## stack with a mixed oxide of vanadium (75%) and uranium (25%) between amorphous SiO2 and amorphous HfO2
ML-r2SCAN results
remark: a learned potential made the glass; this method failed a lab check; the HfO2 is largely crystalline
ΔVt: -0.241 V

## ordered Zn0.75Hg0.25O (Pmn2_1), (010)-oriented surface
ML-r2SCAN results
ionization energy: 5.89 eV

## NiGe(001) deposited on InGaP2(100) [zincblende (110)]
ML-r2SCAN+rVV10 with HSE06 band edges results
remark: this method failed a lab check
Ec − EF at the interface: 0.99 eV

## amorphous La0.7Tm0.3O1.5–GaN interface
ML-r2SCAN with hybrid band edges results
remark: a learned potential made the glass; this method failed a lab check; 4f levels left out
conduction-band offset ΔEc (La0.7Tm0.3O1.5 relative to GaN): 1.64 eV

## Bi2IBrO8 (Pca21)
ML-r2SCAN+rVV10 results
estimated band gap Eg: 2.68 eV

## Y4CuP2S (P2/m)
ML-r2SCAN results
E_f: -1.54 eV/atom

## ordered EuMg0.5Zn0.5 (P4/mmm)
ML-r2SCAN+rVV10 results
E_f: -0.18 eV/atom

## C3H6N14O2 (P-1)
ML-r2SCAN+rVV10 results
average electron effective mass: 13.2 mₑ

## stack with a mixed oxide of indium (75%) and yttrium (25%) between amorphous SiO2 and amorphous HfO2
ML-r2SCAN results
remark: a learned potential made the glass; this method failed a lab check; the HfO2 is largely crystalline
ΔVt: -0.210 V

## Al25Ge45Te30 glass (at.%)
ML-r2SCAN with HSE06's shift results
remark: a learned potential made the glass; this method failed a lab check
estimated optical band gap Eg from the Tauc plot: 0.85 eV

## Zn3SbMo8H14N9O2 (P-1)
ML-r2SCAN+rVV10 results
average electron effective mass: 1.72 mₑ

## two-layer FeBr2
ML-r2SCAN+rVV10 results
remark: this method failed a lab check
ideal work of separation: 0.214 J m-2